Rough figures, taken from calculations and perturbed at random.

Turning to a bilayer with WS2 on top of SnSe2, the approximate r2SCAN+rVV10 with HSE06 band edges conduction band offset of the top layer with respect to the bottom layer amounts to about 1.13 eV.
At the approximate r2SCAN+rVV10 with HSE06 band edges level, the conduction band offset of the top layer with respect to the bottom layer for a bilayer with PtS2 on top of MoSeTe is -0.95 eV.
The approximate r2SCAN+rVV10 with HSE06 band edges value of the conduction band offset of the top layer with respect to the bottom layer for a bilayer with WSeS on top of phosphorene is about -0.18 eV.
Question: For WSeS on Mo0.5W0.5Se2, what is the conduction band offset of the top layer with respect to the bottom layer in approximate r2SCAN+rVV10 with HSE06 band edges? Answer: about -0.18 eV.
For a bilayer with HgI2 on top of ZrS3, the conduction band offset of the top layer with respect to the bottom layer expected from approximate r2SCAN+rVV10 with HSE06 band edges is about 0.91 eV.
Estimated conduction band offset of the top layer with respect to the bottom layer for PtTeS on Bi2Te2Se (approximate r2SCAN+rVV10 with HSE06 band edges): about -0.21 eV.
Question: For a bilayer with PtTeSe on top of Sb2Te3, what is the conduction band offset of the top layer with respect to the bottom layer in approximate r2SCAN+rVV10 with HSE06 band edges? Answer: about 0.30 eV.
